Surrogate-model predictions

According to estimated HSE06, a complex of a Li_Ga substitution and a missing As atom in CuAu-I ordered InGaAs2 in P-4m2 (an ordered alloy) has a binding energy (positive if they attract) (Li_Ga(-2) + v_As(+1) → Li_Ga–v_As(-1)) of 1.18 eV.
At the surrogate HSE06 level, the Li_Be-K_i complex in wurtzite BeO shows a binding energy (positive if they attract) (Li_Be(-1) + K_i(-1) → Li_Be–K_i(-2)) of -0.11 eV.
According to estimated HSE06, Sn on Si's site next to Sr on Si's site in β-Si3N4 has a binding energy for Sn_Si(0) + Sr_Si(-2) → Sn_Si–Sr_Si(-2) of -0.02 eV.
According to ML-estimated HSE06, a complex of beryllium at a gallium site and copper at a gallium site in β-Ga2O3 in C2/m has a binding energy for all-neutral constituents of 0.55 eV.
At the estimated HSE06 level, the H_i-Li_i complex in m-HfO2 shows a neutral complex dissociation energy of 3.36 eV.
According to estimated HSE06, Al on Zr's site next to Si on Zr's site in monoclinic ZrO2 has a binding energy at E_F = mid-gap of 0.68 eV.
According to ML-HSE06, a single Ge atom replacing Al and one Be atom in place of a host Al atom on neighbouring sites in α-Al2O3 has a binding energy (positive if they attract) (Be_Al(0) + Ge_Al(+1) → Be_Al–Ge_Al(+1)) of 0.24 eV.
At the ML-predicted HSE06 level, the B_Ge-N_O complex in quartz-type GeO2 shows a fixed-charge binding energy for B_Ge(0) + N_O(0) → B_Ge–N_O(0) of 1.64 eV.